Estimated by a model fitted to DFT

With ML-estimated hybrid DFT (HSE06), we obtain for Sc on the Hf site next to Ta on the Hf site (Sc(Hf)–Ta(Hf)) in monoclinic hafnium(IV) oxide (remark: shallow levels aren't counted) a trap level E_t − E_v (0/-1) of 4.79 eV. Calculations on B on the Mg site next to the Fe interstitial (B(Mg)–Fe(i)) in B1 magnesium monoxide with ML-predicted hybrid DFT (HSE06) (remark: shallow levels aren't counted) yield a trap depth E_c − E_t (0/-1) of 0.81 eV. With ML-predicted DFT (r2SCAN), we obtain for vacancy-assisted diffusion of substitutional As on O sites in bixbyite scandium sesquioxide (q = -1) a migration barrier of 3.07 eV. With ML-estimated hybrid DFT (HSE06), we obtain for an Ag substitutional next to the Mn interstitial (Ag(Si)–Mn(i)) in diamond cubic elemental silicon an E_bind for Ag(Si)⁰ + Mn(i)⁺² ⇌ (Ag(Si)–Mn(i))⁺² (isolated defects minus complex) of 1.08 eV. Calculations on Mg on Zr's site next to interstitial N in monoclinic ZrO2 [P21/c] with ML-estimated hybrid DFT (HSE06) yield an E_bind for Mg(Zr)⁻² + N(i)⁻² ⇌ (Mg(Zr)–N(i))⁻⁴ (isolated defects minus complex) of -0.62 eV. Calculations on interstitial Fe (Fe(i)) diffusion in rhombohedral lanthanum aluminium oxide (q = 0) with ML-estimated hybrid DFT (HSE06) yield a migration barrier of 1.27 eV. Calculations on Re on the Si site next to vanadium on the Si site in 4H-carborundum with ML-estimated hybrid DFT (HSE06) (remark: shallow levels aren't counted) yield a trap level E_t − E_v (+3/+2) of 0.26 eV. Calculations on Sr on Be's site next to a vacancy of Be in wurtzite BeO [P63mc] with ML-hybrid DFT (HSE06) (remark: shallow levels aren't counted) yield a trap depth E_c − E_t (0/-1) of 7.1 eV. With ML-estimated DFT (r2SCAN), we obtain for vacancy-assisted diffusion of substitutional Bi on Co sites in fluorite-type cobalt disilicide a migration barrier of 3.09 eV. Calculations on Mg on Si's site next to interstitial Be in HfSiO4 [I41/amd] with estimated hybrid DFT (HSE06) yield an E_bind for neutral defects (isolated defects minus complex) of 9.47 eV. With ML-hybrid DFT (HSE06), we obtain for Re on the W site next to the W vacancy (Re(W)–V(W)) in 2H-tungsten(IV) sulfide (remark: shallow levels aren't counted) a trap level E_t − E_v (-2/-3) of 1.5 eV. With surrogate hybrid DFT (HSE06), we obtain for B on the Al site next to F on the As site (B(Al)–F(As)) in zinc-blende aluminium arsenide an E_bind for neutral defects (isolated defects minus complex) of 0.46 eV. With ML-hybrid DFT (HSE06), we obtain for Al on the Ge site next to Ca on the Ge site (Al(Ge)–Ca(Ge)) in hexagonal germanium(IV) oxide an E_bind for Al(Ge)⁰ + Ca(Ge)⁺² ⇌ (Al(Ge)–Ca(Ge))⁺² (isolated defects minus complex) of 1.49 eV. With ML-estimated hybrid DFT (HSE06), we obtain for vacancy-assisted diffusion of substitutional Y on Zn sites in wurtzite zinc monoxide (q = -1) a migration barrier of 1.37 eV. Calculations on interstitial Si (Si(i)) diffusion in zinc-blende boron monoarsenide (q = +1) with ML-estimated hybrid DFT (HSE06) yield a migration barrier of 1.52 eV. Calculations on F on the O site next to a Zr-on-Hf antisite defect (F(O)–Zr(Hf)) in ordered Hf0.5Zr0.5O2 [Pc, #7] (modeled as an ordered alloy) with surrogate hybrid DFT (HSE06) yield an E_bind for F(O)⁻¹ + Zr(Hf)⁻¹ ⇌ (F(O)–Zr(Hf))⁻² (isolated defects minus complex) of 0.58 eV. With ML-estimated hybrid DFT (HSE06), we obtain for Ga on the Al site next to Li on the Al site (Ga(Al)–Li(Al)) in α-aluminum(III) oxide [R-3c, #167] (remark: shallow levels aren't counted) a trap level E_t − E_v (+1/0) of 0.76 eV. With ML-DFT (r2SCAN), we obtain for interstitial Re (Re(i)) diffusion in zinc-blende indium monophosphide (q = +2) a migration barrier of 1.31 eV. Calculations on Li on the Al site next to Mn on the Al site (Li(Al)–Mn(Al)) in wurtzite aluminium nitride [P63mc, #186] with estimated hybrid DFT (HSE06) (remark: shallow levels aren't counted) yield a trap depth E_c − E_t (-2/-3) of 1.9 eV. Calculations on Sc on the Zn site next to the Zn vacancy (Sc(Zn)–V(Zn)) in zinc telluride [F-43m, #216] with ML-predicted hybrid DFT (HSE06) yield an E_bind for Sc(Zn)⁺¹ + V(Zn)⁻² ⇌ (Sc(Zn)–V(Zn))⁻¹ (isolated defects minus complex) of 0.77 eV. Calculations on Al on Y's site next to La on Y's site in cubic Y2O3 [Ia-3] with ML-hybrid DFT (HSE06) yield an E_bind for Al(Y)⁺¹ + La(Y)⁰ ⇌ (Al(Y)–La(Y))⁺¹ (isolated defects minus complex) of 0.27 eV. Calculations on Li on B's site next to Zn on B's site in BN [F-43m] with ML-estimated hybrid DFT (HSE06) yield an E_bind for Li(B)⁰ + Zn(B)⁻¹ ⇌ (Li(B)–Zn(B))⁻¹ (isolated defects minus complex) of 0.78 eV. With ML-predicted DFT (r2SCAN), we obtain for interstitial S (S(i)) diffusion in fluorite-type calcium difluoride (q = +2) a migration barrier of 1.47 eV. Calculations on interstitial Mo (Mo(i)) diffusion in ordered zinc-blende In0.5Ga0.5As (q = +1) with ML-estimated DFT (r2SCAN) yield a migration barrier of 0.67 eV. With ML-hybrid DFT (HSE06), we obtain for Au on Ge's site next to interstitial Ni in diamond-cubic Ge [Fd-3m] an E_bind for Au(Ge)⁻¹ + Ni(i)⁰ ⇌ (Au(Ge)–Ni(i))⁻¹ (isolated defects minus complex) of 0.65 eV. With ML-estimated hybrid DFT (HSE06), we obtain for Fe on the Zn site next to Mg on the Zn site (Fe(Zn)–Mg(Zn)) in sphalerite zinc monoselenide an E_bind for Fe(Zn)⁰ + Mg(Zn)⁰ ⇌ (Fe(Zn)–Mg(Zn))⁰ (isolated defects minus complex) of 0.1 eV. Calculations on Be on the In site next to the Mn interstitial (Be(In)–Mn(i)) in c-diindium trioxide with estimated hybrid DFT (HSE06) (remark: shallow levels aren't counted) yield a trap level E_t − E_v (+3/+2) of 0.85 eV. Calculations on Zn on Ga's site next to interstitial Co in wurtzite GaN [P63mc] with surrogate hybrid DFT (HSE06) yield an E_bind for Zn(Ga)⁰ + Co(i)⁺² ⇌ (Zn(Ga)–Co(i))⁺² (isolated defects minus complex) of 1.6 eV. With ML-predicted DFT (r2SCAN), we obtain for vacancy-assisted diffusion of substitutional P on C sites in rock-salt tantalum(IV) carbide a migration barrier of 3.73 eV. Calculations on Ag on the In site next to the Mn interstitial (Ag(In)–Mn(i)) in indium gallium zinc oxide [P2/m, #10] (modeled as an ordered alloy) with estimated hybrid DFT (HSE06) (remark: shallow levels aren't counted) yield a trap level E_t − E_v (+3/+2) of 0.27 eV.